Rough figures, taken from calculations and perturbed at random

With approximate r2SCAN, we obtain for Ru_i migration in zircon-type ZrSiO4 (No. 141) (1+ charge state, unpaired electrons: 1) (remark: If the spin changes on the way, to 3 unpaired electrons, the barrier in r2SCAN could be as low as 1.00 eV; If the spin changes on the way, to 3 unpaired electrons, the barrier in HSE06 could be as low as 1.02 eV) an energy barrier for migration in at least the [0 0 1] direction of 0.92 eV.
With approximate HSE06, we obtain for S on O's site next to a vacancy of O in monoclinic HfO2 (P21/c) (remark: a level of S_O–v_O may be missing) a pairing energy ((S_O–V_O)^+2 formed from S_O^0 + V_O^+2, positive if bound) of 1.3 eV.